Rough figures, taken from calculations and perturbed at random

[approximate r2SCAN] GaP (F-43m), Sn in interstitial configuration, q = +2, zinc-blende: migration barrier (in all three dimensions) = 0.91 eV
[approximate HSE06] molybdenite (MoS2) (P63/mmc), first-neighbour pair formed by a vacancy left by a missing Mo atom and a single Nb atom replacing Mo: binding energy with pair and constituents neutral = 0.68 eV
[approximate r2SCAN] BAs (F-43m), vacancy-mediated P diffusion, zinc-blende, on As's site, paired with a vacancy of As, charge +1 (remark: r2SCAN's barrier changed by +0.53 eV from the smaller supercell to the larger, so it may not be converged in the cell's size; The final single points moved r2SCAN's barrier by -0.16 eV, so it depends on the k-points, or on which electronic state a run finds; In r2SCAN the search met a form with two or more host atoms on other elements' sites, 4.3 eV under the path's top; In r2SCAN a state with 2 unpaired electrons is lower at the lowest form or the saddle, and no path was calculated in it): kinetic barrier to long-range diffusion (in all three dimensions) = 5.43 eV
[approximate HSE06] low quartz (SiO2), Sn on Si's site next to Zr on Si's site: complex binding energy, Sn_Si(0) + Zr_Si(0) → Sn_Si–Zr_Si(0) = -0.16 eV
[approximate HSE06] MgO (Fm-3m), F-on-O substitution with Na occupying one Mg site as its nearest neighbour: binding energy (positive if they attract) (Fermi level at mid-gap) = 1.21 eV
[approximate HSE06] β-Si3N4 (P63/m), Hf in place of one Si atom beside Hf on the Si site: -1/-2 level, VBM-referenced = 5.26 eV
[approximate HSE06] monoclinic ZrO2, N on the O sublattice as a nearest neighbour of Sr at a site normally held by Zr (remark: N_O–Sr_Zr(+5) may not be converged): CBM-referenced depth of ε(+5/+3) = 4.95 eV
[approximate HSE06] zinc-blende InP, selenium atom occupying a phosphorus site next to a Sn_In substitution: ε(+1/0) above the valence band maximum = 1.07 eV
[approximate HSE06] 4H-SiC, interstitial O and interstitial O side by side: location of ε(0/-2) above the valence band edge = 2.04 eV
[approximate HSE06] Y3Al5O12, mobile interstitial In carrying total charge +1, garnet: diffusion barrier (in all three dimensions) = 0.73 eV
[approximate r2SCAN] HfO2 (P21/c), Ag on interstitial sites in charge state +1, monoclinic: energy barrier for diffusion (excluding formation) (in all three dimensions) = 2.78 eV
[approximate HSE06] BN (P63/mmc), F interstitial in charge state -1, hexagonal: kinetic barrier to long-range diffusion (within the (0 0 1) plane) = 0.22 eV